{"formula": "single-layer TiS3 in contact with 1T-TaS2", "xc": "ML-r²SCAN+rVV10 with HSE06 band edges", "remark": "this method failed a lab check", "n-SBH [eV]": 0.6}
{"formula": "single-layer α-In2Se3 (tetrahedral In down) in contact with Mg(10-10)", "xc": "ML-r²SCAN+rVV10 with HSE06 band edges", "remark": "this method failed a lab check", "n-SBH [eV]": 0.0}
{"formula": "single-layer α-In2Se3 (tetrahedral In down) in contact with 1T-TaS2", "xc": "ML-r²SCAN+rVV10 with HSE06 band edges", "remark": "this method failed a lab check", "n-SBH [eV]": 1.1}
{"formula": "monolayer WSe2 on Rh(111)", "xc": "ML-r²SCAN+rVV10 with HSE06 band edges", "remark": "this method failed a lab check", "n-SBH [eV]": 1.0}
{"formula": "monolayer PdSe2 on ZrN(100)", "xc": "ML-r²SCAN+rVV10 with HSE06 band edges", "remark": "this method failed a lab check", "n-SBH [eV]": 0.9}
{"formula": "single-layer MoSe2 in contact with ZrSiTe", "xc": "ML-r²SCAN+rVV10 with HSE06 band edges", "remark": "this method failed a lab check", "n-SBH [eV]": 1.2}
{"formula": "single-layer GeS in contact with Zr(0001)", "xc": "ML-r²SCAN+rVV10 with HSE06 band edges", "remark": "this method failed a lab check", "n-SBH [eV]": 1.3}
{"formula": "monolayer BiOBr on Cu(111)", "xc": "ML-r²SCAN+rVV10 with HSE06 band edges", "remark": "this method failed a lab check", "n-SBH [eV]": -0.4}
{"formula": "monolayer BiOI on Ag(111)", "xc": "ML-r²SCAN+rVV10 with HSE06 band edges", "remark": "this method failed a lab check", "n-SBH [eV]": -0.6}
{"formula": "monolayer MoSi2N4 on Os(10-10)", "xc": "ML-r²SCAN+rVV10 with HSE06 band edges", "remark": "this method failed a lab check", "n-SBH [eV]": 0.5}
{"formula": "monolayer GeS on NiSi2(111)", "xc": "ML-r²SCAN+rVV10 with HSE06 band edges", "remark": "this method failed a lab check", "n-SBH [eV]": 1.1}
{"formula": "single-layer MoTe2 in contact with PdBi2", "xc": "ML-r²SCAN+rVV10 with HSE06 band edges", "remark": "this method failed a lab check", "n-SBH [eV]": 0.4}
{"formula": "single-layer WSe2 in contact with HfSiS", "xc": "ML-r²SCAN+rVV10 with HSE06 band edges", "remark": "this method failed a lab check", "n-SBH [eV]": 1.3}
{"formula": "single-layer ZrS3 in contact with Pt(100)", "xc": "ML-r²SCAN+rVV10 with HSE06 band edges", "remark": "this method failed a lab check", "n-SBH [eV]": 0.4}
{"formula": "single-layer SnSe2 in contact with Al(111)", "xc": "ML-r²SCAN+rVV10 with HSE06 band edges", "remark": "this method failed a lab check", "n-SBH [eV]": 0.4}
{"formula": "single-layer MoTe2 in contact with AuAl2(111)", "xc": "ML-r²SCAN+rVV10 with HSE06 band edges", "remark": "this method failed a lab check", "n-SBH [eV]": 0.5}